Estimates for ideal, clean interfaces

1. Pnma Sb2S3(100) on Fm-3m AgCl(100): ML-estimated r2SCAN+rVV10 interfacial work of separation 0.43 J m-2
2. P-4m2 InGaAs2(112) [zincblende (110)] on P-4m2 AlGaAs2(112) [zincblende (110)]: ML-estimated r2SCAN+rVV10 interfacial work of separation 1.7 J m-2
3. InP(111)A on a GaAs(111)A substrate: ML-estimated r2SCAN+rVV10 interfacial work of separation 1.83 J m-2
4. Re(0001) deposited on C(001) (diamond structure): ML-estimated r2SCAN+rVV10 (remark: this method failed its lab check) interfacial work of separation 4.53 J m-2